Estimated by a model fitted to DFT

We ran ML-estimated r2SCAN+rVV10 on the tetragonal BaNb7O9(001)/orthorhombic CrB(111) interface and found that its work of interfacial separation is 1.79 J m⁻².
We ran ML-estimated r2SCAN+rVV10 on B-type pentoxide-structured Ta2O5(110) with a Sn(100) overlayer (remark: this method failed a lab check: a work of adhesion's change between two substrates) and found that its work of separation (WoS) is 0.6 J m⁻².
When R-3m RbErO2(0001) on Fd-3m MgAl2O4(111) is calculated with ML-estimated r2SCAN+rVV10, the work of interfacial separation is 1.02 J m⁻².
We ran ML-estimated r2SCAN+rVV10 on the cubic YIr2(111)/α-W(110) interface and found that its work of interfacial separation is 4.38 J m⁻².
When the cubic MgPd(100)/rutile RuO2(100) interface is calculated with ML-estimated r2SCAN+rVV10, the work of interfacial separation is 2.62 J m⁻².
When the rhombohedral PtTe(0001)/cubic BaSnO3(100) interface is calculated with ML-estimated r2SCAN+rVV10 (remark: this method failed a lab check: work of separation), the work of interfacial separation is 0.55 J m⁻².
When Fm-3m GdSb(100) on F-43m CdSe(100) is calculated with ML-estimated r2SCAN+rVV10 (remark: this method failed a lab check: work of separation), the work of interfacial separation is 0.96 J m⁻².
We ran ML-estimated r2SCAN+rVV10 on rock salt-structured VN(001) with a Ta(110) overlayer (remark: this method has passed no lab check, and failed one on pairs that react) and found that its work of separation (WoS) is 3.28 J m⁻².
We ran ML-estimated r2SCAN+rVV10 on the hexagonal Zn(0001)/orthorhombic BiTi8O7(010) interface and found that its work of interfacial separation is 1.13 J m⁻².
When Fm-3m NbN(100) on Pm-3n Mo3Si(100) is calculated with ML-estimated r2SCAN+rVV10, the work of interfacial separation is 3.03 J m⁻².
We ran ML-estimated r2SCAN+rVV10 on the rock-salt InTe(111)/orthorhombic YGe3(001) interface and found that its work of interfacial separation is 1.03 J m⁻².
When Fm-3m ScAs(100) on Pnma Ru2Si(001) is calculated with ML-estimated r2SCAN+rVV10, the work of interfacial separation is 2.21 J m⁻².
When the L12 Ni3Si(111)/hexagonal Co(0001) interface is calculated with ML-estimated r2SCAN+rVV10, the work of interfacial separation is 4.84 J m⁻².
When the tetragonal Hf2Ge(112)/orthorhombic ScSi(010) interface is calculated with ML-estimated r2SCAN+rVV10, the work of interfacial separation is 2.4 J m⁻².
When the tetragonal Ni3P(110)/cubic V3Sb(110) interface is calculated with ML-estimated r2SCAN+rVV10, the work of interfacial separation is 4.67 J m⁻².
When the rhombohedral Pt2Te3(0001)/orthorhombic BaCl2(100) interface is calculated with ML-estimated r2SCAN+rVV10 (remark: this method failed a lab check: work of separation), the work of interfacial separation is 0.21 J m⁻².
When the tetragonal CuGaS2(110)/cubic Cs2TeCl6(110) interface is calculated with ML-estimated r2SCAN+rVV10, the work of interfacial separation is 0.33 J m⁻².
When Pm-3m MgAg(100) on I-42d CuInSe2(110) is calculated with ML-estimated r2SCAN+rVV10 (remark: this method failed a lab check: work of separation), the work of interfacial separation is 1.23 J m⁻².
When the β-Ta2N(11-2-1)/hexagonal Hf(10-11) interface is calculated with ML-estimated r2SCAN+rVV10, the work of interfacial separation is 5.19 J m⁻².
We ran ML-estimated r2SCAN+rVV10 on the orthorhombic Ag2SO4(011)/perovskite KTaO3(110) interface and found that its work of interfacial separation is 1.03 J m⁻².
When the AlB2-type YbSi2(11-21)/rhombohedral Ba3As2O8(01-15) interface is calculated with ML-estimated r2SCAN+rVV10 (remark: this method failed a lab check: work of separation), the work of interfacial separation is 1.07 J m⁻².
We ran ML-estimated r2SCAN+rVV10 on the tetragonal CuAu(101)/hexagonal Ru(10-10) interface and found that its work of interfacial separation is 3.68 J m⁻².
We ran ML-estimated r2SCAN+rVV10 on the bcc Nb(100)/orthorhombic PdSe2(001) interface (remark: this method failed a lab check: work of separation) and found that its work of interfacial separation is 3.53 J m⁻².
We ran ML-estimated r2SCAN+rVV10 on the orthorhombic TiSi(110)/tetragonal MnF2(110) interface (remark: this method failed a lab check: work of separation) and found that its work of interfacial separation is 1.1 J m⁻².
We ran ML-estimated r2SCAN+rVV10 on P63/mmc Ho(10-10) on Pnma Ni2Ge(100) and found that its work of interfacial separation is 3.34 J m⁻².
When the hcp Tl(10-10)/face-centered cubic Ni(100) interface is calculated with ML-estimated r2SCAN+rVV10, the work of interfacial separation is 2.32 J m⁻².
We ran ML-estimated r2SCAN+rVV10 on the cubic Fe3O4(100)/delafossite PtCoO2(0001) interface and found that its work of interfacial separation is 3.35 J m⁻².
We ran ML-estimated r2SCAN+rVV10 on the α-Ta(110)/tetragonal Mo5Si3(101) interface and found that its work of interfacial separation is 4.76 J m⁻².
We ran ML-estimated r2SCAN+rVV10 on the γ-AgI(110)/trigonal Si3N4(10-10) interface and found that its work of interfacial separation is 0.52 J m⁻².
We ran ML-estimated r2SCAN+rVV10 on In2O3(01−12) (corundum type) with a Li(110) overlayer (remark: this method failed a lab check: a work of adhesion's change between two substrates) and found that its work of separation (WoS) is 2.32 J m⁻².
When Fm-3m AcH2(110) on Fd-3m PrMg2(110) is calculated with ML-estimated r2SCAN+rVV10, the work of interfacial separation is 1.51 J m⁻².
We ran ML-estimated r2SCAN+rVV10 on Li(110) on N-ended Ti3AlN(111) (antiperovskite structure) (remark: this method has passed no lab check, and failed one on pairs that react) and found that its work of separation (WoS) is 2.08 J m⁻².